ML-HSE06 predicts that rhombohedral SnMg₂As₂O₇ (No. 155) has an ε∞ of 3.13. ML-r2SCAN predicts that monoclinic Sb₂OCl₈ (No. 15) has a high-frequency dielectric constant ε∞ (r2SCAN) of 3.10.